Estimated by a model fitted to DFT

monoclinic hafnium oxide, complex of a Na-for-Hf substitution and an In-for-Hf substitution (NaHf–InHf) by ML-HSE06 => E_bind ((In_Hf-Na_Hf) (q = -1) formed from In_Hf (q = -1) + Na_Hf (q = 0), > 0 is attractive) 0.63 eV